Values estimated by a neural network for real and hypothetical materials (not calculations)

Within ML-r²SCAN+U, Ba3 F16 Fe1 Sn4 (No. 129) (remark: without LO-TO splitting) is found to have a top optical phonon of 480 cm-1.
a Fe1 Mo1 Nb4(102) slab (No. 123) was studied in ML-r²SCAN, where its work function equals 4.23 eV.